{"formula": "monolayer ZrNCl on Ta(100)", "xc": "ML-r2SCAN+rVV10 with HSE06 band edges", "remark": "this method failed a lab check", "electron barrier [eV]": -0.20}
{"formula": "largely disordered HfPt on amorphous ZrO2", "xc": "ML-r²SCAN", "remark": "a learned potential made the glass; this method failed a lab check", "effective work function [eV]": 3.66}
{"formula": "rhombohedral barium silver silicide (Ba2AgSi)", "sg": "R3m, rhombohedral", "xc": "ML-r2SCAN+rVV10", "formation energy [eV/atom]": -0.30}
{"formula": "Ba2HfS4(001) [I4/mmm]/PdP2O6(010) [Pmna] interface, coincidence cell 2", "xc": "ML-r2SCAN+rVV10 with HSE06 band edges", "valence offset (film less substrate) [eV]": 1.74}
{"formula": "amorphous W69Zr23Ta8", "xc": "ML-r²SCAN", "remark": "a learned potential made the glass; the modulus is about 15% above a fully relaxed glass's", "Young's modulus [GPa]": 154}
{"formula": "Y(0001) on Ta2O5(100) (B-type pentoxide structure)", "xc": "ML-r2SCAN+rVV10 with HSE06 band edges", "electron barrier [eV]": 0.63}
{"formula": "rhombohedral caesium chlorate (CsClO3)", "sg": "R3m, rhombohedral", "case": "Cl_Cs defect", "xc": "ML-DD-RSH-CAM", "remark": "further charges may be stable", "transition level above valence band (+1/0) [eV]": 4.31}
{"formula": "rhombohedral Zr3W3Se14O", "sg": "R-3, rhombohedral", "xc": "ML-r²SCAN", "electronic permittivity": 10.3}
{"formula": "tetragonal Mg5Te3S2", "sg": "I-4m2, tetragonal", "case": "neutral V_Mg defect, Mg-rich", "xc": "ML-r²SCAN", "formation energy [eV]": 4.26}
{"formula": "Zn0.4375Cd0.5625Se/Hg0.5Zn0.25Mg0.25Se heterojunction on Hg0.0625Cd0.9375S(001)", "xc": "ML-HSE06 + SOC", "remark": "this method failed a lab check", "electron barrier from the first layer into the second [eV]": -0.50}
{"formula": "amorphous Si0.63Lu0.3Ti0.07O1.85", "xc": "ML-r2SCAN+rVV10", "remark": "a learned potential made the glass", "formation energy [eV/atom]": -3.20}
{"formula": "GeO2(0001) (quartz type)–In(101) interface", "xc": "ML-r2SCAN+rVV10 with HSE06 band edges", "electron barrier [eV]": 0.19}